Every entry in this file is a machine-learned estimate of what the listed functional would return, not a calculated or measured result. Some random noise has been added.

Density functional theory with surrogate r2SCAN puts the segregation energy per atom (most stable interface position minus a position inside the semiconductor) for an interstitial N atom at the interface between TiPdGe and Si(001) (remark: an idealized interface) at -1.4 eV.
Surrogate HSE06 | an interstitial vanadium atom paired with Cl on the Ge sublattice at nearest-neighbour distance in germanium | neutral-state binding energy | 2.5 eV
In the case of the W_i defect and W substituting for Si side by side in SiGe (F-43m), the pair dissociation energy (energy needed to split the neutral pair into isolated neutral defects) from surrogate HSE06 is 2.0 eV.
For a system consisting of zinc-blende CdTe containing an interstitial B atom and substitutional Sb on the Cd site as nearest neighbours, the surrogate HSE06 binding energy (energy released when two neutral defects form a neutral pair) is about 2.08 eV.
